| Formula | Space group | Case | Theory | Remark | Result |
|---|---|---|---|---|---|
| H-terminated diamond(111)/ZrNi$_{3}$ interface | - | - | ML-r2SCAN with HSE06 band edges | this method failed a lab check | E$_{c}$ − E$_{F}$ at the interface 4.20 eV |
| amorphous GeAsS (atomic ratio Ge:As:S = 48:21:31) | - | - | ML-r2SCAN+rVV10 | a learned potential made the glass | energy of formation -0.04 eV per atom |
| film of CuPd(110) on LiF(110) | - | - | ML-r2SCAN+rVV10 | this method failed a lab check | ideal work of separation (W$_{sep}$) 0.64 J m⁻² |
| CuGe$_{4}$Ir$_{3}$La$_{2}$ | P-4m2, no. 115 | - | ML-r2SCAN | - | ħω_p 3.97 eV |
| Sr3Al2Sb4 | C2/c | - | ML-r2SCAN+rVV10 | - | shear modulus of elasticity 22.9 GPa |
| barium disilicate | Pnma, no. 62 | N at the O position | ML-HSE06 | further charges may be stable | charge-state transition level (0/1-) referenced to the VBM 2.53 eV |
| CoSc$_{2}$Se$_{4}$ | Cmcm, no. 63 | - | ML-r2SCAN | - | enthalpy of formation -1.44 eV per atom |
| film of AgMg(110) on Li$_{3}$PO$_{4}$(010) | - | - | ML-r2SCAN+rVV10 with HSE06 band edges | - | E$_{c}$ − E$_{F}$ at the interface 3.51 eV |
| ZrS$_{2}$ monolayer in contact with VN(100) | - | - | ML-r2SCAN+rVV10 | - | rigid work of separation 0.86 J m⁻² |
| film of monoclinic ScTaO$_{4}$(110) on hexagonal GaN(11-20) | - | - | ML-r2SCAN+rVV10 | this method failed a lab check | separation work 1.45 J m⁻² |
| cesium calcium tribromide | Pnma, no. 62 | - | ML-r2SCAN+rVV10 | - | enthalpy of formation -2.28 eV per atom |
| AlCa$_{2}$O$_{6}$W | I4/mmm, no. 139 | - | ML-HSE06 | - | optical permittivity ε$_{opt}$ 4.27 |
| InMo$_{3}$N$_{5}$(10-10) surface | P6$_{3}$/mmc, no. 194 | - | ML-r2SCAN | - | work function 4.53 eV |
| LiHgSBr | Pmma | - | ML-r2SCAN+rVV10 | - | hole eff. mass 1.40 m_e |
| CaLa$_{8}$O$_{16}$Sr$_{3}$ | I4mm, no. 107 | - | ML-HSE06 | - | predicted bandgap 4.31 eV |
| BaF$_{5}$NW | P2$_{1}$, no. 4 | - | ML-HSE06 | - | predicted bandgap 4.52 eV |